# Learned estimates of DFT results for possibly hypothetical materials

ML-r2SCAN+rVV10 run on HfCrC2 in P21 finished: shear modulus G = 162 GPa
ML-r2SCAN with HSE06 band edges run on SrCuAs in Fmm2, Sr vacancy, in the growth that favours it most (remark: further charges may be stable) finished: formation energy ΔEf with the Fermi level at the center of the bandgap = 0.66 eV
ML-r2SCAN+rVV10 run on SrCd3Cl8 in R-3m finished: hole effective mass mh* = 2.81 m₀
ML-DFT-r2SCAN run on TlAgF6 in R-3m finished: estimated band gap = 1.48 eV
ML-DFT-HSE06 run on ZnAl2P2S in Pmn21, (120) surface plane, from the bulk band edges finished: valence band maximum below the vacuum level = 6.22 eV
ML-DFT-HSE06 run on SrBe4O5 in Cmm2, (021) surface, from the bulk band edges finished: valence band maximum below the vacuum level = 6.43 eV
ML-r2SCAN+D3 run on amorphous Si18Sb4Te58Se20 (remark: a learned potential made the glass) finished: estimated band gap excluding tail states = 1.23 eV
an ML model of the study of adsorption in HSE06 (starting from r2SCAN's structures) run on CsHoS2 in P63/mmc, (0001) surface plane finished: hybrid-DFT (HSE06) adsorption energy for *H = 0.92 eV